Machine-learning estimates, not calculations

crystal; space group; system; theory; remark; result
monoclinic ZrO2; -; nearest-neighbour configuration of Si substituting for Zr and Fe at an interstitial site; ML-predicted HSE06; -; complex binding energy, Si_Zr(0) + Fe_i(+1) → Si_Zr–Fe_i(+1) 0.96 eV
litharge-type SnO; -; 1NN complex of a single Y atom replacing Sn with one P atom in place of a host Sn atom; ML-estimated HSE06; -; binding energy for E_F pinned at the valence band's top 0.13 eV
AlAs; F4̄3m, #216; interstitial vanadium diffusion, zinc-blende, +1 charge state; ML-estimated r²SCAN; -; migration barrier 1.11 eV
quartz (SiO2); P3221; complex of germanium at a silicon site and zinc in place of one silicon atom; ML-HSE06; shallow levels aren't counted; -1/-2 charge-state transition energy above the VBM 2.82 eV
α-Al2O3; -; nearest-neighbor pair of an extra, interstitial Cu atom and interstitial Cu; estimated HSE06; shallow levels aren't counted; distance of the +3/+2 level below the conduction band 5.7 eV
ZnO; P63mc; interstitial B diffusion, wurtzite, charge -1; ML-r2SCAN; -; migration barrier 1.38 eV
zinc-blende GaSb; F-43m, No. 216; interstitial vanadium diffusion, q=0; estimated r2SCAN; -; migration barrier 0.91 eV
bulk hexagonal BN; -; Be in place of one B atom next to substitutional Ga on the B sublattice; ML-estimated HSE06; -; neutral binding energy 0.46 eV
SiC; F-43m; C-site O with an adjacent C vacancy in charge state +1, 3C; surrogate r2SCAN; -; migration enthalpy 4.7 eV
w-AlN; -; Mo at an Al site beside an In_Al substitution; ML-predicted HSE06; shallow levels aren't counted; ε(+2/+1) − E_V 1.93 eV
rutile SnO2; -; 1NN complex of the N_O substitutional defect with substitutional Lu on the Sn site; ML-estimated HSE06; -; complex binding energy, Lu_Sn(-1) + N_O(+4) → Lu_Sn–N_O(+3) 2.1 eV
ZnS; -; mobile interstitial I [+3], zinc-blende; ML-estimated HSE06; -; activation energy for migration 1.22 eV
cubic Y2O3; Ia-3; one B atom in place of a host Y atom adjacent to the Zr_Y substitutional defect; ML-HSE06; shallow levels aren't counted; energy of the -1/-2 transition above the valence band top 5.45 eV
monoclinic Ga2O3; -; C atom at an interstitial site beside substitutional Nb on the Ga sublattice; ML-estimated HSE06; -; pair binding energy at total charge +2 0.04 eV
wurtzite GaN; -; As_N substitution paired with a Mo atom occupying a Ga site; estimated HSE06; shallow levels aren't counted; E_C − ε(+3/+2) 2.44 eV
zinc-blende InP; F-43m; Na on the In site beside Ca at an In site; ML-estimated HSE06; -; pair binding energy for a Fermi level at the valence band's top 0.4 eV
Hf0.5Zr0.5O2 in hafnia's polar orthorhombic form, with Hf and Zr in alternate (001) planes; -; nearest-neighbor pair of Y in place of one Zr atom and Be in place of one Hf atom; ML-estimated HSE06; shallow levels aren't counted; +1/0 charge-state transition energy above the VBM 0.81 eV
silicon; -; Fe at an interstitial site in the first coordination shell of the Sn-on-Si substitution; ML-HSE06; shallow levels aren't counted; (+1/0) level measured from the valence band maximum 0.79 eV
hafnon, HfSiO4; -; interstitially diffusing Mn carrying total charge 0; ML-predicted r2SCAN; -; migration barrier 0.61 eV
rutile TiO2; P42/mnm; nickel atom at an interstitial site beside boron replacing a titanium atom; estimated HSE06; shallow levels aren't counted; energy of the +2/+1 transition below the conduction band bottom 2.89 eV
Si2N2O; Cmc21; substitutional Zr on the Si sublattice next to a H atom at an interstitial site; ML-estimated HSE06; -; binding energy (positive if they attract) (Zr_Si(-2) + H_i(-1) → Zr_Si–H_i(-3)) -0.42 eV
2H-MoS2; P63/mmc; nearest-neighbour pair of a single Si atom replacing Mo and the Ti_Mo substitutional defect; ML-HSE06; shallow levels aren't counted; 0/-1 level, VBM-referenced 0.06 eV
rock-salt MgO; -; first-neighbour pair formed by Sn on the Mg sublattice and S at a site normally held by O; ML-predicted HSE06; -; reaction energy gain for S_O(0) + Sn_Mg(-1) → S_O–Sn_Mg(-1) 0.52 eV
sphalerite ZnTe; -; substitutional Nb on the Zn sublattice next to a Ni_i interstitial; ML-HSE06; shallow levels aren't counted; +2/+1 level relative to the VBM 0.16 eV
A-type La2O3; -; nearest-neighbour configuration of a vacant La site and a single Na atom replacing La; ML-HSE06; shallow levels aren't counted; -1/-3 transition level relative to the CBM (downward) 3.8 eV
InGaZnO4; P2/m; first-neighbour pair formed by Re at a site normally held by Ga and In at an interstitial site, an ordered alloy; ML-HSE06; -; charge-neutral pair binding energy 1.11 eV
diamond; -; N_i defect immediately neighbouring substitutional Mg on the C site; ML-estimated HSE06; -; binding energy of the complex formed via Mg_C(-2) + N_i(0) → Mg_C–N_i(-2) 1.37 eV
zinc-blende SiGe; -; nearest-neighbour pair of Zn at a site normally held by Si and the Cr_i defect, an ordered alloy; surrogate HSE06; shallow levels aren't counted; ε(0/-1) referenced to the valence band edge 0.78 eV
monoclinic HfO2; -; complex of P occupying one Hf site and the Mn-on-Hf substitution at nearest-neighbour separation; estimated HSE06; -; pair binding energy at total charge 0 0.63 eV
LiTaO3; -; interstitial In atoms [+1], rhombohedral; surrogate r2SCAN; -; migration barrier 1.14 eV
zinc-blende GaAs; -; Si_Ga-Cu_i complex; estimated HSE06; shallow levels aren't counted; ε(+2/0) − E_V 0.88 eV
ceria (CeO2); -; Ga_O-Te_O complex; ML-predicted HSE06; shallow levels aren't counted; transition level above valence band (+7/+5) 0.81 eV